Estimates, from a fitted model

# ML-estimated energy gap [eV]; ML-estimated formation energy [eV/atom]
IrAlSi0.82B13.18 = 2.1 -0.16
Sr3BiV3O12 = 2.6 -2.72
SnCu2Mn4S10 = 0.80 -0.69
Zn0.2Mg0.8B2O4 = 7.6 -2.82
Cs2WO1.01Cl4.99 = 1.2 -1.83
Gd1.71Sc0.29S3 = 2.0 -2.31
TmTlTe2 = 1.0 -1.12
TaHgS3 = 1.0 -0.76